Estimated by a model fitted to DFT

| compound | method | remark | work of separation [J/m²] |
|---|---|---|---|
| Ru(0001) on B-ended MoB2(0001) (rhombohedral MoB2 structure) | surrogate r2SCAN+rVV10 | this method has passed no lab check, and failed one on pairs that react | 4.65 |
| Ta(100)/BAsO₄(100) stack | surrogate r2SCAN+rVV10 | this method failed a lab check: work of separation | 3.54 |
| Mo(100)/monoclinic HfZrO₄(001) [ferroelectric hafnia (100)] stack | surrogate r2SCAN+rVV10 | this method failed a lab check: work of separation | 2.34 |
| W(110)/LiYF₄(101) | surrogate r2SCAN+rVV10 | this method failed a lab check: a work of adhesion's change between two substrates | 0.58 |
| Ti(0001) on Y-ended YB2(0001) (aluminium diboride structure) | surrogate r2SCAN+rVV10 | this method has passed no lab check, and failed one on pairs that react | 2.79 |
| AuSn(10-11)/t-HfO₂(101) stack | surrogate r2SCAN+rVV10 | this method failed a lab check: work of separation | 0.71 |
| SrCN₂(01-12)/MgAl₂O₄(110) stack | surrogate r2SCAN+rVV10 | - | 1.14 |
| hexagonal Co(10-10)/Cu₃Al(001) stack | surrogate r2SCAN+rVV10 | - | 4.18 |
| PdHg(101)/AlGaN₂(010) [wurtzite (10-10)] stack | surrogate r2SCAN+rVV10 | this method failed a lab check: work of separation | 1.79 |
| Pa-3 PdAs2(111) on Fm-3m Ir(111) | surrogate r2SCAN+rVV10 | - | 3.35 |
| MgAu(110)/Hf₅Ge₃(10-10) stack | surrogate r2SCAN+rVV10 | - | 2.98 |
| Rh(100)/Ta₂N(0001) stack | surrogate r2SCAN+rVV10 | - | 6.99 |
| Ga(010)/zinc blende-structured BN(110) | surrogate r2SCAN+rVV10 | this method failed its lab check | 0.76 |
| Sr(10-10)/Ru(10-10) stack | surrogate r2SCAN+rVV10 | - | 2.66 |
| Immm LiC(101) on Fddd RuAl2(111) | surrogate r2SCAN+rVV10 | - | 1.15 |
| HfB₁₂(110)/GeS(001) stack | surrogate r2SCAN+rVV10 | this method failed a lab check: work of separation | 1.33 |
| NiGe(001)/LuPd(110) stack | surrogate r2SCAN+rVV10 | - | 2.56 |
| Ti₃Ge(101)/BiNbO₄(010) stack | surrogate r2SCAN+rVV10 | this method failed a lab check: work of separation | 2.88 |
| HfH₂(112)/polar orthorhombic ZrO₂(100) stack | surrogate r2SCAN+rVV10 | this method failed a lab check: work of separation | 1.54 |
| Mo₃Ge(100)/Fe(100) stack | surrogate r2SCAN+rVV10 | - | 4.04 |
| AuSn(0001)/LaCd(110) stack | surrogate r2SCAN+rVV10 | - | 2.37 |
| PdCu₃(110)/NiAs(10-10) stack | surrogate r2SCAN+rVV10 | - | 2.64 |
| P63/mmc Ho(10-11) on R-3m KPrO2(10-14) | surrogate r2SCAN+rVV10 | this method failed a lab check: work of separation | 0.97 |
| Ru(0001) on B-ended MgB2(10−14) (aluminium diboride structure) | surrogate r2SCAN+rVV10 | this method has passed no lab check, and failed one on pairs that react | 3.71 |
| Pnma SrRuO3(010) on Pm-3m ScPt3(110) | surrogate r2SCAN+rVV10 | - | 2.92 |
| HfRu(110)/NaF(100) stack | surrogate r2SCAN+rVV10 | this method failed a lab check: work of separation | 0.78 |
| Ir(100)/CsBr(100) stack | surrogate r2SCAN+rVV10 | this method failed a lab check: work of separation | 0.71 |
| Nb(100)/MgSe(100) stack | surrogate r2SCAN+rVV10 | this method failed a lab check: work of separation | 1.73 |
| TaP(101)/MoSi₂(001) stack | surrogate r2SCAN+rVV10 | - | 2.93 |
| RbLaS₂(10-11)/PrOBr(001) stack | surrogate r2SCAN+rVV10 | - | 0.23 |
| Fdd2 Sr3As4(010) on Fm-3m HfO2(111) | surrogate r2SCAN+rVV10 | - | 0.7 |
| MgAl₂O₄(110)/CaIn₂P₂(10-10) stack | surrogate r2SCAN+rVV10 | - | 0.69 |